Compound, Space group, System, Theory, Remark, Result
single-layer h-BN on a Sb(011̄2) electrode, -, -, ML-r2SCAN+rVV10, -, unrelaxed work of separation 0.29 J/m²
"In₀.₅₆₂₅Al₀.₀₆₂₅Ga₀.₃₇₅As/Al₀.₇₅Ga₀.₂₅As₀.₃₇₅Sb₀.₆₂₅ heterojunction, pseudomorphic on GaP₀.₄₃₇₅Sb₀.₅₆₂₅(001)", -, -, ML-HSE06+SOC, this method failed a lab check, hole barrier from the first layer into the second -0.28 eV
Li1 Nb1 O3, R3c, Ti dopant on a Nb site, ML-DFT-HSE06, further charges may be stable, transition level above valence band (+1/0) 1.17 eV
In3 Pd1, P3̄m1, -, ML-DFT-r2SCAN, -, formation energy -0.33 eV/atom
Ca1 La2 Te4, P1̄, -, ML-DFT-r2SCAN, -, static dielectric constant 16.6
Al2 Ga3 Li2 Mg4 Sc1 Te10, P2, -, ML-r2SCAN+rVV10, -, bulk modulus 37.5 GPa
Ni3B on 4H-SiC(000-1), -, -, ML-DFT-r2SCAN, -, interface energy 1.48 J/m²
amorphous BaBiTiLaOx (Ba:Bi:Ti:La = 37:27:19:17), -, -, ML-r2SCAN with HSE06's shift, a learned potential made the glass; this method failed a lab check, predicted Tauc gap 3.67 eV
Nb2 O8 Sn1 Zn1, C2/c, -, ML-DFT-HSE06, -, formation energy -2.30 eV/atom
V4Hg12S9O3F20, Cmm2, -, ML-DFT-HSE06, -, predicted band gap 2.60 eV
Ba3 Fe2 Mn1 O8, P3̄m1, "Ba/Fe site exchange, charge: 0", ML-DFT-r2SCAN, -, energy to exchange two nearby atoms 5.03 eV
Cr1 Ga1 V6, Amm2, (011) facet, ML-DFT-r2SCAN, -, work function 4.00 eV
LiAlBr4, P21/c, "(100) surface, from the bulk band edges", ML-DFT-HSE06, -, ionization potential 8.10 eV
fcc Cu, -, dilute Cr dopant, ML-DFT-r2SCAN, -, heat of solution from its element 0.62 eV
Na2CaHfH8, I-4, -, ML-DFT-r2SCAN, -, predicted band gap 2.93 eV
Cl6 Na3 Y1, P2₁/c, -, ML-DFT-HSE06, -, predicted band gap 6.63 eV